Estimates, from a fitted model

# ML-estimated index of refraction; ML-estimated Young modulus [gigapascals]; ML-estimated linear thermal expansion coefficient [10⁻⁶/K]; ML-estimated hardness [gigapascals]
Ag7InTe2S3 | 3.0 36 16.7 0.8
K3AsSe4 | 2.1 15 35.3 0.75
CsN2.96P0.04 (space group #140) | 1.6 18 39.2 1.1
BaH6SeO7 | 1.6 32 24.6 1.2
Ag3SClO4 | 1.9 24 19.3 0.9
Ag3PS3 (space group #161) | 2.6 22 16.9 1.3
strontium orthogermanate | 1.8 110 11.3 5.1
CuCS3 | 2.4 33 16.2 2.2